These calculated values have been blurred a little, so none is exact

alpha-quartz GeO2 (P3121), P-for-Ge substitution paired with an O vacancy; approximate HSE06 (remark: P_Ge–v_O(0) is lower with its parts further apart); donor ionization energy (0/+) 0.34 eV
wurtzite GaN (P63mc), Mg-for-Ga substitution paired with a Ga vacancy; approximate HSE06 (remark: the host may rearrange around Mg_Ga–v_Ga(+1); the host may rearrange around Mg_Ga–v_Ga(0); Mg_Ga–v_Ga can rearrange into a lower defect); donor ionization energy (0/+) 2.84 eV